Machine-learning estimates, not calculations

monoclinic HfO₂, Li-Y pair (Liᵢ–Y_{Hf}) by estimated DFT-HSE06 -> binding energy E_b for Y_{Hf}⁻¹ + Liᵢ⁰ → (Y_{Hf}–Liᵢ)⁻¹ (> 0 is attractive) 0.17 eV
quartz (SiO₂) in No. 154, Cu-Sc pair (Cuᵢ–Sc_{Si}) by ML-predicted DFT-HSE06 -> binding energy E_b for E_F at the VBM (> 0 is attractive) 0.97 eV
4H-SiC, Mn-Ti pair (Mnᵢ–Ti_{Si}) by surrogate DFT-HSE06 -> binding energy E_b for Ti_{Si}⁰ + Mnᵢ⁰ → (Ti_{Si}–Mnᵢ)⁰ (> 0 is attractive) 0.87 eV
zinc-blende GaAs, Zr-Al pair (Zr_{Ga}–Al_{Ga}) by ML-estimated DFT-HSE06 -> binding energy E_b for neutral defects (> 0 is attractive) -0.01 eV
m-ZrO₂, Nb-Ba pair (Nb_{Zr}–Ba_{Zr}) by ML-estimated DFT-HSE06 -> binding energy E_b for Ba_{Zr}⁺¹ + Nb_{Zr}⁺¹ → (Ba_{Zr}–Nb_{Zr})⁺² (> 0 is attractive) 0.16 eV
wurtzite GaN in No. 186, Na-Be pair (Naᵢ–Be_{Ga}) by ML-predicted DFT-HSE06 -> binding energy E_b for Be_{Ga}⁻¹ + Naᵢ⁺¹ → (Be_{Ga}–Naᵢ)⁰ (> 0 is attractive) 0.85 eV
cuprite Cu₂O, vacancy-Fe pair (V_{O}–Fe_{Cu}) by ML-estimated DFT-HSE06 -> binding energy E_b for Fe_{Cu}⁺¹ + V_{O}⁰ → (Fe_{Cu}–V_{O})⁺¹ (> 0 is attractive) 0.11 eV
monoclinic Ga₂O₃, Te-Mg pair (Te_{O}–Mg_{Ga}) by ML-DFT-HSE06 -> binding energy E_b for E_F at the CBM (> 0 is attractive) 0.05 eV
α-Al2O3 in R-3c, interstitial H next to interstitial Na by surrogate DFT-HSE06 -> binding energy E_b for Hᵢ⁺¹ + Naᵢ⁺¹ → (Hᵢ–Naᵢ)⁺² (> 0 is attractive) -0.12 eV
InGaZnO4 in P2/m, Si on O's site next to Y on Zn's site, an ordered alloy by ML-predicted DFT-HSE06 -> binding energy E_b for neutral defects (> 0 is attractive) 1.03 eV
cubic In₂O₃, Ti-Mo pair (Ti_{In}–Mo_{In}) by estimated DFT-HSE06 -> binding energy E_b for E_F at the CBM (> 0 is attractive) -0.29 eV
alpha-SnO in P4/nmm, C on O's site next to K on Sn's site by ML-predicted DFT-HSE06 -> binding energy E_b for C_{O}⁺⁴ + K_{Sn}⁻¹ + h⁺ → (C_{O}–K_{Sn})⁺⁴ (> 0 is attractive) 2.02 eV
2H-MoS₂ in No. 194, vacancy-Zr pair (V_{S}–Zr_{Mo}) by surrogate DFT-HSE06 -> binding energy E_b for neutral defects (> 0 is attractive) 0.52 eV
beta-Si3N4 in P63/m, Hf on Si's site next to interstitial C by surrogate DFT-HSE06 -> binding energy E_b for neutral defects (> 0 is attractive) 0.77 eV
c-Si, Si-Ag pair (Siᵢ–Ag_{Si}) by ML-DFT-HSE06 -> binding energy E_b for neutral defects (> 0 is attractive) 3.09 eV
2H-WSe₂, O-Hf pair (Oᵢ–Hf_{W}) by ML-estimated DFT-HSE06 -> binding energy E_b for Hf_{W}⁻¹ + Oᵢ⁰ → (Hf_{W}–Oᵢ)⁻¹ (> 0 is attractive) 0.47 eV
B4 ZnO, Mg-In pair (Mg_{Zn}–In_{Zn}) by ML-predicted DFT-HSE06 -> binding energy E_b for In_{Zn}⁺¹ + Mg_{Zn}⁰ → (In_{Zn}–Mg_{Zn})⁺¹ (> 0 is attractive) -0.01 eV
alpha-quartz GeO₂, Co-W pair (Coᵢ–W_{Ge}) by ML-DFT-HSE06 -> binding energy E_b for W_{Ge}⁰ + Coᵢ⁻¹ → (W_{Ge}–Coᵢ)⁻¹ (> 0 is attractive) 0.86 eV
HfZrO4 in Pc, Y on Zr's site next to interstitial O, an ordered alloy by ML-estimated DFT-HSE06 -> binding energy E_b for Y_{Zr}⁻¹ + Oᵢ⁺² → (Y_{Zr}–Oᵢ)⁺¹ (> 0 is attractive) 0.69 eV
diamond-cubic Ge in Fd-3m, C on Ge's site next to interstitial Co by ML-DFT-HSE06 -> binding energy E_b for E_F at the VBM (> 0 is attractive) -0.01 eV
cubic Sc₂O₃, N-Ga pair (N_{O}–Ga_{Sc}) by ML-estimated DFT-HSE06 -> binding energy E_b for E_F at midgap (> 0 is attractive) 0.38 eV
zircon-type HfSiO₄, H-Nb pair (Hᵢ–Nb_{Si}) by surrogate DFT-HSE06 -> binding energy E_b for Nb_{Si}⁺¹ + Hᵢ⁻¹ → (Nb_{Si}–Hᵢ)⁰ (> 0 is attractive) 1.83 eV
wurtzite BeO in No. 186, vanadium in an interstitial position neighboring Mg replacing Be by surrogate DFT-HSE06 -> binding energy E_b for neutral defects (> 0 is attractive) 0.84 eV
tetragonal SrTiO3 in I4/mcm, As on Sr's site next to La on Sr's site by ML-estimated DFT-HSE06 -> binding energy E_b for As_{Sr}⁺¹ + La_{Sr}⁺¹ → (As_{Sr}–La_{Sr})⁺² (> 0 is attractive) -0.01 eV